Estimated by a model fitted to DFT

Q: What does estimated r²SCAN+rVV10 give for Pm-3m LaB6(111) on P63/mmc V2AlC(0001)?
A: The W_sep is 4.1 J/m².

Q: What does estimated r²SCAN+rVV10 give for I-43d Y2C3 (100) on top of Pm-3m Ti3AlN (100)?
A: The W_sep is 2.5 J/m².

Q: What does estimated r²SCAN+rVV10 give for P6/mmm ScB2(0001) on Fddd TiSi2(001)?
A: The W_sep is 4.5 J/m².

Task: estimate the estimated r²SCAN+rVV10 result for Fd-3m HfMo2 (110) on top of P63/mmc NiAs (10-10).
Answer: W_sep 3.7 J/m²

Q: What does estimated r²SCAN+rVV10 give for Pa-3 ZnSe2 (110) on top of F-43m SiC (110)?
A: The W_sep is 1.9 J/m².

Task: estimate the estimated r²SCAN+rVV10 result for P-3m1 Ta2C (10-10) on top of Fm-3m NaI (100) (remark: this method failed a lab check: work of separation).
Answer: W_sep 0.9 J/m²

Task: estimate the estimated r²SCAN+rVV10 result for Pnnm PtGe2 (110) on top of Pnma GeS (001) (remark: this method failed a lab check: work of separation).
Answer: W_sep 0.5 J/m²

Task: estimate the estimated r²SCAN+rVV10 result for P63/mmc Ti (10-11) on top of I4/mmm WSi2 (001).
Answer: W_sep 4.6 J/m²

Task: estimate the estimated r²SCAN+rVV10 result for Fd-3m YPt2(111) on P-3m1 HfS2(0001) (remark: this method failed a lab check: work of separation).
Answer: W_sep 1.5 J/m²

Q: What does estimated r²SCAN+rVV10 give for Cmcm YGe3 (010) on top of R-3m RbHoS2 (11-20) (remark: this method failed a lab check: work of separation)?
A: The W_sep is 1.2 J/m².

Q: What does estimated r²SCAN+rVV10 give for Pbcn MgTe2O5 (001) on top of Fm-3m K2S (110)?
A: The W_sep is 0.8 J/m².

Q: What does estimated r²SCAN+rVV10 give for P42/mnm MoO2 (100) on top of I4/mmm NbPd3 (112)?
A: The W_sep is 2.3 J/m².

Task: estimate the estimated r²SCAN+rVV10 result for R-3m PtCoO2 (01-12) on top of Fm-3m NiSi2 (111).
Answer: W_sep 2.2 J/m²

Q: What does estimated r²SCAN+rVV10 give for Pm-3n V3Ge(110) on P6/mmm CoSn(0001)?
A: The W_sep is 4.8 J/m².

Q: What does estimated r²SCAN+rVV10 give for P63/mmc Pt2B (0001) on top of Pnma Ni2Si (001)?
A: The W_sep is 3.9 J/m².

Task: estimate the estimated r²SCAN+rVV10 result for P63/mmc Zn (0001) on top of P4/mmm CuAu (101).
Answer: W_sep 2.1 J/m²